ML-DFT (r2SCAN) predicts that Li3FeSn3Sb2F18 [I-4] has an electron effective mass m* of 3.1 m0.
ML-r2SCAN+rVV10 predicts that monoclinic F<sub>7</sub>K<sub>3</sub>Pt [Cm] has an electron effective mass m* of 4.2 m0.